Sc<sub>8</sub>Nb<sub>3</sub>InPd<sub>36</sub> intermetallic in No. 107, (112) surface / ML-r²SCAN / *CO adsorption energy ΔE from r2SCAN -1.91 eV
RbCu2AuS2 in C2/m / ML-HSE06 / clamped-ion dielectric permittivity ε(∞) 4.77
beta-wolfram, dilute Cu solute / ML-r²SCAN / solution energy referenced to the solute's elemental chemical potential 1.23 eV
Hf<sub>2</sub>TaN<sub>2</sub> (hafnium tantalum nitride) in No. 160, (0001) surface / ML-r²SCAN / vacuum work function 4.64 eV